Estimated by a model fitted to DFT

When Pm-3m Ni3Si(110) on P3121 GeO2(10-11) is calculated with ML-predicted r²SCAN+rVV10 (remark: this method failed a lab check: work of separation), the work of separation per unit area is 2.51 J/m^2. We ran ML-predicted r²SCAN+rVV10 on P4/mbm Hf3Ge2(111) on I-42d ZnGeP2(110) (remark: this method failed a lab check: work of separation) and found that its work of separation per unit area is 2.84 J/m^2.